Surrogate-model predictions (not calculations).

Within ML-DD-RSH-CAM, a substitutional manganese impurity at the tantalum site (Mn_Ta) in Zn2TaMoO6 [P1] (remark: further charges may be stable) is found to have a (0/+) thermodynamic transition level above the valence band edge of 0.30 eV.
Bi2O2Te(103) on top of WSe2(0001) was studied in ML-r²SCAN+rVV10 with HSE06 band edges, where its ΔEv (Bi2O2Te relative to WSe2) equals 0.47 eV.
Sr3SbRhO6 [R-3c] was studied in ML-r2SCAN meta-GGA, where its hole effective mass mh* equals 2.81 mₑ.
ordered Na3SbTe0.5Se3S0.5 [R3m] was studied in ML-r²SCAN+rVV10, where its hole effective mass mh* equals 1.66 mₑ.
Within ML-r2SCAN meta-GGA, a film of Al3Zr on amorphous ZrO2, with 2 O/nm² at the interface (remark: a learned potential made the glass) is found to have a work of adhesion Wad for rigid separation of 2.81 J m-2.
a solid solution of barium in copper at a temperature of 750 K was studied in ML-r2SCAN meta-GGA, where its segregation free energy at grain boundaries (ΔF_seg) equals -2.28 eV.
Within ML-r²SCAN+rVV10, La4Ti3O12(0001) covered by BaB2O4(11-20) (remark: this method failed a lab check) is found to have an ideal work of separation of 1.31 J m-2.
Within ML-r2SCAN meta-GGA, the Ga–Ni antisite pair in Li2NiGaF7 [Imma] (charge: 0) is found to have a formation energy of a close antisite pair of 0.49 eV.
Within ML-r2SCAN meta-GGA, BaSrRaH4Br2 [P1] is found to have an estimated VBM–CBM gap of 3.04 eV.
Within ML-r2SCAN meta-GGA, a (001)-oriented Sr2EuReO6 surface [P21/c] is found to have a surface energy σ of 1.01 J m-2.
a (001)-oriented W2GaSi3 surface [P4mm] was studied in ML-r2SCAN meta-GGA, where its surface energy σ equals 1.99 J m-2.
a film of amorphous Zr0.7Ta0.3N1.85 on 4H-SiC was studied in ML-r²SCAN with hybrid band edges (remark: a learned potential made the glass; this method failed a lab check), where its electron barrier height equals -0.69 eV.
Within ML-r²SCAN with hybrid band edges, a film of amorphous Ga0.6Si0.4O1.7 on ML WS2 (remark: a learned potential made the glass; this method failed a lab check) is found to have an electron barrier height of 0.54 eV.
Within ML-GGA-PBEsol, the (210) surface of PtIn2Te5 [Pmma] is found to have a workfunction of 4.79 eV.
amorphous Zr71Si25Ta4 oxide was studied in ML-r²SCAN with HSE06's shift (remark: a learned potential made the glass; this method failed a lab check), where its estimated Tauc gap equals 5.22 eV.
the interface of BaSnO3 with LaYO3 (substrate: BaZrO3(001)) was studied in an ML model of a dielectric-dependent hybrid + SOC (remark: this method failed a lab check), where its ΔEc (LaYO3 relative to BaSnO3) equals 3.95 eV.
Within ML-r²SCAN+rVV10 with HSE06 band edges, Rb2O(111) on top of BaSe3(100) is found to have a ΔEv (Rb2O relative to BaSe3) of 0.95 eV.
Ga5Co5Ir2Rh3O20 [Pm] was studied in ML-HSE06 hybrid DFT, where its high-frequency dielectric constant equals 5.37.
Within ML-r²SCAN with HSE06 band edges, Ni on Bi's site in Ba2Bi2O5 [P21/c] (remark: further charges may be stable) is found to have a (-/0) thermodynamic transition level above the valence band edge of 1.39 eV.
H34C19ClO5 [P-1] was studied in ML-HSE06 hybrid DFT, where its estimated VBM–CBM gap equals 3.62 eV.
Ag8Cu8Zn8Sn7WSe32 [I-4] was studied in ML-HSE06 hybrid DFT, where its estimated VBM–CBM gap equals 0.42 eV.
Within ML-r²SCAN with hybrid band edges, a film of amorphous P0.8Ba0.2O2.4 on GaN (remark: a learned potential made the glass; this method failed a lab check) is found to have an electron barrier height of 4.30 eV.
AlV12Cr3Ni21Sn3 [R-3m] was studied in ML-r2SCAN meta-GGA, where its free-carrier plasma frequency equals 1.69 eV.
Within ML-r²SCAN with HSE06's shift, glassy SbTeSe (atomic ratio Sb:Te:Se = 44:8:48) (remark: a learned potential made the glass; this method failed a lab check) is found to have an estimated Tauc gap of 1.07 eV.